Rough figures, taken from calculations and perturbed at random.

System: Sn_Al or Sn_Ga at the AlN/GaN(0001) interface (sheet concentration of 2.85×10¹⁴ atoms/cm²); functional: approximate HSE06 hybrid DFT; segregation energy from bulk AlN: -0.32 eV.
Turning to Sb_Ge or Sb_Si at the Si0.75Ge0.25/Si(001) interface (sheet concentration of 0.84×10¹⁴ atoms/cm²) (remark: the alloy is an ordered stand-in), the approximate r2SCAN meta-GGA solute segregation energy ΔE_seg referenced to a bulk-like site in Si amounts to about -0.01 eV.
What does approximate r2SCAN meta-GGA give for the segregation energy from bulk Si0.5Ge0.5 of Li in an interfacial interstitial site of the Si0.5Ge0.5/Ge(001) heterostructure (sheet concentration of 1.55×10¹⁴ atoms/cm²) (remark: the alloy is an ordered stand-in)? 0.10 eV.
For reference, the approximate r2SCAN meta-GGA solute segregation energy ΔE_seg referenced to a bulk-like site in Si for a substitutional Al impurity (Ge or Si site) at the Ge-on-Si(110) interface (sheet concentration of 1.59×10¹⁴ atoms/cm²) is -0.56 eV.
The entry for F in an interfacial interstitial site of the Si0.5Ge0.5/Si(110) heterostructure (sheet concentration of 1.19×10¹⁴ atoms/cm²) (remark: the alloy is an ordered stand-in) records the approximate HSE06 hybrid DFT solute segregation energy ΔE_seg referenced to a bulk-like site in Si as about -0.06 eV.
